Output of a DFT surrogate for real and hypothetical materials (not first-principles results)

ML-r2SCAN+D3 run on a-GeSe (atomic ratio Ge:Se = 11:89) (remark: a learned potential made the glass) finished: estimated bandgap energy with band tails omitted = 1.70 eV
ML-HSE run on amorphous S65La35 oxide (remark: a learned potential made the glass) finished: estimated bandgap energy with band tails included = 5.57 eV
ML-HSE run on S-Sb-Si glass (17 at.% Sb and 8 at.% Si, balance S) (remark: a learned potential made the glass) finished: estimated bandgap energy with band tails omitted = 2.37 eV
ML-r²SCAN run on a-Si–Al–Sc–O–N (20.3 at.% Si, 14 at.% Al, 5.6 at.% Sc, 40.3 at.% O and 19.8 at.% N) (remark: a learned potential made the glass) finished: estimated bandgap energy with band tails included = 3.14 eV
ML-HSE run on a-Ga–La–Ta–O (19.8 at.% Ga, 8.4 at.% La, 8.4 at.% Ta and 63.4 at.% O) (remark: a learned potential made the glass) finished: estimated bandgap energy with band tails included = 4.87 eV
ML-HSE run on a-GeAsTeSe (atomic ratio Ge:As:Te:Se = 30:15:15:40) (remark: a learned potential made the glass) finished: estimated bandgap energy with band tails omitted = 1.73 eV
ML-r2SCAN+D3 run on a-GeSbTeSe (atomic ratio Ge:Sb:Te:Se = 18:21:49:12) (remark: a learned potential made the glass) finished: estimated bandgap energy with band tails omitted = 1.05 eV
ML-r2SCAN+D3 run on amorphous As34Ge25Te41 (remark: a learned potential made the glass) finished: estimated bandgap energy with band tails omitted = 1.04 eV
ML-r2SCAN+D3 run on a-SiAsSe (atomic ratio Si:As:Se = 11:43:46) (remark: a learned potential made the glass) finished: estimated bandgap energy with band tails omitted = 1.75 eV
ML-r2SCAN+D3 run on a-AsS (atomic ratio As:S = 58:42) (remark: a learned potential made the glass) finished: estimated bandgap energy with band tails omitted = 1.76 eV
ML-HSE run on amorphous As26Ga6Ge9Se59 (remark: a learned potential made the glass) finished: estimated bandgap energy with band tails omitted = 2.20 eV
ML-r2SCAN+D3 run on a-GeAs (atomic ratio Ge:As = 81:19) (remark: a learned potential made the glass) finished: estimated bandgap energy with band tails omitted = 1.29 eV
ML-r²SCAN run on amorphous Si45Al28Y22Ti5 oxynitride with 36% N (remark: a learned potential made the glass) finished: estimated bandgap energy with band tails included = 2.69 eV
ML-r2SCAN+D3 run on a-SnGaSiTe (atomic ratio Sn:Ga:Si:Te = 6:4:12:78) (remark: a learned potential made the glass) finished: estimated bandgap energy with band tails omitted = 0.99 eV
ML-HSE run on amorphous Si52Ta36Sc12 oxide (remark: a learned potential made the glass) finished: estimated bandgap energy with band tails included = 5.11 eV
ML-r²SCAN run on a-Y–Al–Ta–La–O (20.3 at.% Y, 10.7 at.% Al, 4.2 at.% Ta, 3.1 at.% La and 61.7 at.% O) (remark: a learned potential made the glass) finished: estimated bandgap energy with band tails included = 4.12 eV
ML-r2SCAN+D3 run on a-AsSbTeSe (atomic ratio As:Sb:Te:Se = 42:14:30:14) (remark: a learned potential made the glass) finished: estimated bandgap energy with band tails omitted = 1.14 eV
ML-r²SCAN run on amorphous As70Al30 oxide (remark: a learned potential made the glass) finished: estimated bandgap energy with band tails included = 3.50 eV
ML-HSE run on a-SbTeS (atomic ratio Sb:Te:S = 24:69:7) (remark: a learned potential made the glass) finished: estimated bandgap energy with band tails omitted = 1.15 eV
ML-HSE run on a-Si–Al–Mg–O (19.7 at.% Si, 14.6 at.% Al, 2.2 at.% Mg and 63.5 at.% O) (remark: a learned potential made the glass) finished: estimated bandgap energy with band tails included = 5.69 eV
ML-HSE run on a-AsSbTeSe (atomic ratio As:Sb:Te:Se = 23:11:25:41) (remark: a learned potential made the glass) finished: estimated bandgap energy with band tails omitted = 1.66 eV
ML-r²SCAN run on a-Al–Y–O–N (31.1 at.% Al, 12.7 at.% Y, 37.1 at.% O and 19.1 at.% N) (remark: a learned potential made the glass) finished: estimated bandgap energy with band tails included = 3.05 eV
ML-HSE run on amorphous Sc50Sb36Y14 oxide (remark: a learned potential made the glass) finished: estimated bandgap energy with band tails included = 4.41 eV
ML-r2SCAN+D3 run on a-GaGeTeSe (atomic ratio Ga:Ge:Te:Se = 10:9:45:36) (remark: a learned potential made the glass) finished: estimated bandgap energy with band tails omitted = 1.11 eV